Estimated by a model fitted to DFT

ML-r²SCAN+rVV10 predicts that P-43m Cu3TaTe4(100) on I4/mmm SnF4(001) has an ideal work of separation (W_sep) of 0.44 J/m2.
ML-r²SCAN+rVV10 predicts that cubic LaPt2(111) on cubic ThTe(111) has an ideal work of separation (W_sep) of 3.31 J/m2.
ML-r²SCAN+rVV10 gives orthorhombic HfGeTe4(010) on orthorhombic La2TiO5(100) an ideal work of separation (W_sep) of 0.52 J/m2.
ML-r²SCAN+rVV10 gives cubic MgAu(111) on orthorhombic Sc2Se3(001) (remark: this method failed a lab check: work of separation) an ideal work of separation (W_sep) of 0.91 J/m2.
ML-r²SCAN+rVV10 gives Fm-3m TbAs(100) on F-43m CdSe(100) (remark: this method failed a lab check: work of separation) an ideal work of separation (W_sep) of 0.86 J/m2.
ML-r²SCAN+rVV10 predicts that cubic Li2S(110) on orthorhombic RuAl2(001) has an ideal work of separation (W_sep) of 0.95 J/m2.
ML-r²SCAN+rVV10 predicts that P-3m1 SrMg2As2(10-11) on Cmc21 BaZnF4(010) has an ideal work of separation (W_sep) of 0.5 J/m2.
ML-r²SCAN+rVV10 predicts that hexagonal Ta2GaC(0001) on orthorhombic BaSiO3(001) (remark: this method failed a lab check: work of separation) has an ideal work of separation (W_sep) of 1.04 J/m2.